Machine-learning estimates, not calculations

Calculations on substitutional zinc on the hafnium sublattice beside a tungsten atom occupying a zirconium site in HfZrO4 (space group Pc) (an ordered alloy) with estimated HSE06 (remark: shallow levels aren't counted) yield a thermodynamic charge transition level (-2/-3) from the valence band of 5.04 eV.
With ML-HSE06, we obtain for a nearest-neighbor pair of a V_Mg vacancy and substitutional S on the O sublattice in rock-salt MgO (remark: shallow levels aren't counted) a +2/+1 level relative to the VBM of 1.42 eV.
Calculations on hafnium substituting for silicon paired with sulfur on the oxygen site in α-quartz SiO2 (space group P3221) with ML-HSE06 yield an energy released by the reaction Hf_Si(0) + S_O(+2) + h⁺ → Hf_Si–S_O(+3) of 2.34 eV.
Calculations on the In_Al-Mn_Al pair in wurtzite AlN with ML-predicted HSE06 (remark: shallow levels aren't counted) yield a transition level above valence band (0/-1) of 2.38 eV.